Q: What does ML-r²SCAN+rVV10 give for amorphous Ta75B20H5 at 1.862 g/cm³ (remark: a learned potential made the glass)?
A: The E-modulus is 178 GPa.

Q: What does ML-DFT (r2SCAN) give for Zr5Ni4Zn (space group P4/mmm)?
A: The bare plasma frequency ωpl is 3.91 eV.

Q: What does ML-DFT (r2SCAN) give for a (11-20)-oriented rhombohedral Zr3Ru4Ga surface (space group R-3m, No. 166)?
A: The H2O adsorption energy using the regularized-restored SCAN (r²SCAN) functional is -0.92 eV.

Q: What does ML-r²SCAN+D3 give for amorphous Si0.09As0.36Te0.31Se0.24 (remark: a learned potential made the glass)?
A: The E_form is 0.00 eV/atom.

Task: estimate the ML-r²SCAN+rVV10 result for RaLaCuS3 (space group Cmcm) (remark: without LO-TO splitting).
Answer: highest-frequency Γ mode without LO–TO splitting 294 cm-1

Task: estimate the ML-r²SCAN with HSE06 band edges result for Zr on La's site in LaCuSe2 (space group P21/c) (in the growth that favours it most) (remark: further charges may be stable).
Answer: formation energy (EF = Eg/2) 1.22 eV

Q: What does ML-DFT (r2SCAN) give for a dilute Mo solute in Rh (space group P63/mmc)?
A: The heat of solution with respect to the pure elemental solute is -1.07 eV.

Q: What does ML-hybrid DFT (HSE06) give for tin incorporated on the selenium sublattice (SnSe) in triclinic As2Se9 (space group P-1, No. 2) (remark: further charges may be stable)?
A: The charge-state transition level (+/0) referenced to the VBM is 0.66 eV.

Task: estimate the ML-DFT (r2SCAN) result for KEr2AgSe4 (space group Cmcm).
Answer: bulk modulus B 48.2 GPa

Task: estimate the ML-DFT (r2SCAN) result for the AlGaSb2(001)–PdSi interface.
Answer: interface energy 0.42 J/m²

Task: estimate the ML-DFT (r2SCAN) result for Ba5NbGe2Sb3 (space group P-1).
Answer: bulk modulus B 30.4 GPa

Q: What does ML-DD-RSH-CAM give for Mg incorporated on the Sm sublattice in BaSm2PtO5 (space group P4/mbm) (remark: further charges may be stable; 4f levels left out)?
A: The acceptor ionization energy (0/-) is 0.95 eV.